# Estimates from a network trained on simulations for known or invented materials (not simulated directly)

When a (011)-oriented surface of BeGaLaO4 in I2_12_12_1, orthorhombic is calculated with ML-r²SCAN, the valence band maximum below the vacuum level is 5.54 eV.